ML estimates (not simulated directly)

Calculations on amorphous gallium-germanium-selenium (33 at.% Ga, 31 at.% Ge and 36 at.% Se) with ML-r2SCAN (remark: a learned potential made the glass) yield a static relative permittivity of 16.5.

With ML-r2SCAN, we obtain for the barium aluminum phosphide Ba3AlP3 (Cmce, #64) an incompressibility of 41.9 GPa.

With ML-r2SCAN, we obtain for the (0001) facet of intermetallic Mn2FeNi9 (P-3m1, #164) a surface energy of 2.14 J m-2.

With ML-HSE06, we obtain for a-Si-Sc-Mg-Ti-O (cation ratio Si:Sc:Mg:Ti = 43:26:21:10) (remark: a learned potential made the glass) an estimated bandgap energy with band tails included of 4.74 eV.

Calculations on the (100) surface of Mg2Pb (Fm-3m) (from the bulk band edges) with ML-HSE06 yield a valence band maximum below the vacuum level of 3.59 eV.

With ML-r2SCAN, we obtain for Sr2Pb(AsO4)2 (R-3m) a r2SCAN-calculated ε_inf of 3.66.

Calculations on the interface between Ba3Re and a-Al2O3, interfacial oxygen 4.5 nm⁻² with ML-r2SCAN (remark: a learned potential made the glass) yield an unrelaxed W_sep of 2.23 J m-2.

Calculations on MgLaFeTaO6 (Pc) with ML-HSE06 yield an ion-clamped dielectric constant of 4.26.